Surrogate-model predictions

formula; functional; remark; result
Cu3Au (111)/B-terminated AlB2 (0001) (aluminium diboride structure) interface; estimated r2SCAN+rVV10; this method has passed no lab check, and failed one on pairs that react; interfacial cleavage energy 2.77 J/m^2
SiO2 (100) [P4_12_12] covered by cubic Mo3Ga (110); estimated r2SCAN+rVV10; this method failed a lab check: work of separation; work of separation (WoS) 3.12 J/m^2
orthorhombic Ag2BaSnSe4 (010) covered by rhombohedral RbErS2 (0001); estimated r2SCAN+rVV10; -; work of separation (WoS) 0.33 J/m^2
Pnma CuSbS2(100) on I4/mmm Dy2O2Te(102); estimated r2SCAN+rVV10; -; work of separation (WoS) 0.83 J/m^2
monoclinic BiO2 (100) covered by tetragonal NiSi3P4 (101); estimated r2SCAN+rVV10; -; work of separation (WoS) 2.69 J/m^2
columbite MgNb2O6 (100) covered by trigonal BaMg2Sb2 (0001); estimated r2SCAN+rVV10; -; work of separation (WoS) 1.55 J/m^2
W (110)/Sr-terminated SrHfO3 (010) (orthorhombic perovskite structure) interface; estimated r2SCAN+rVV10; this method failed a lab check: a work of adhesion's change between two substrates; interfacial cleavage energy 1.23 J/m^2
tetragonal HfO2 (001) covered by hexagonal NdGa2 (0001); estimated r2SCAN+rVV10; this method failed a lab check: work of separation; work of separation (WoS) 1.81 J/m^2
Cmce CoGe2(110) on I-42d ZnSiAs2(101); estimated r2SCAN+rVV10; this method failed a lab check: work of separation; work of separation (WoS) 1.54 J/m^2
trigonal Li2ZrF6 (10-11) covered by fcc Co (100); estimated r2SCAN+rVV10; this method failed a lab check: work of separation; work of separation (WoS) 0.23 J/m^2
rhombohedral B6P (10-11) covered by tetragonal TiAlN2 (001) [rock salt (100)]; estimated r2SCAN+rVV10; this method failed a lab check: work of separation; work of separation (WoS) 2.37 J/m^2
cubic FeNi3 (100) covered by L12 Ni3Si (111); estimated r2SCAN+rVV10; -; work of separation (WoS) 4.58 J/m^2